Machine-learning estimates, not calculations

Task: estimate the ML-HSE06 result for P on Al's site next to S on O's site in theta-Al2O3 [C2/m].
Answer: association energy for P_Al(0) + S_O(0) → P_Al–S_O(0) 0.83 eV